Task: estimate the ML-r2SCAN result for V4Tc2S17(0001) [P321, no. 150].
Answer: ionization energy 5.71 eV

Task: estimate the ML-r²SCAN+U result for PbCuAsO4(011) [P-1, no. 2].
Answer: ionization energy 5.25 eV

Q: What does ML-r²SCAN+rVV10 give for CsSb2Br7(001) [P-1, no. 2]?
A: The ionization energy is 6.74 eV.

Q: What does ML-PBEsol give for YTh6N9(0001) [R-3, no. 148]?
A: The ionization energy is 3.74 eV.

Task: estimate the ML-r²SCAN+rVV10 result for the (012) surface of Ag2HgAt4 [P2/m].
Answer: ionization energy 5.57 eV

Task: estimate the ML-r²SCAN+rVV10 result for the (100) surface of Si2OSeF4 [Cmcm].
Answer: ionization energy 7.32 eV

Task: estimate the ML-r2SCAN result for Sc12Bi3PO28(30-1) [C2/m, no. 12].
Answer: ionization energy 6.24 eV

Q: What does ML-r²SCAN+U give for FeTiVO6(110) [P42nm, no. 102]?
A: The ionization energy is 7.37 eV.

Task: estimate the ML-r2SCAN result for SiB2S(100) [I-42d, no. 122].
Answer: ionization energy 5.06 eV

Task: estimate the ML-r2SCAN result for Zn4MnS5(11-20) [P3m1, no. 156].
Answer: ionization energy 6.02 eV

Q: What does ML-r²SCAN+rVV10 give for the (001) surface of CsCaAs [P4/nmm]?
A: The ionization energy is 2.02 eV.

Q: What does ML-r2SCAN give for LiAlAs2(100) [Pca21, no. 29]?
A: The ionization energy is 4.52 eV.

Task: estimate the ML-r2SCAN result for potassium metagallate(001) [P41212, no. 92].
Answer: ionization energy 4.41 eV

Task: estimate the ML-r²SCAN+rVV10 result for SrLa2Te4(111) [I-42d, no. 122].
Answer: ionization energy 4.81 eV

Q: What does ML-r²SCAN+rVV10 give for NaSrPS4(101) [P21/m, no. 11]?
A: The ionization energy is 5.33 eV.

Q: What does ML-r2SCAN give for aluminium telluride(121) [Pmmn, no. 59]?
A: The ionization energy is 5.55 eV.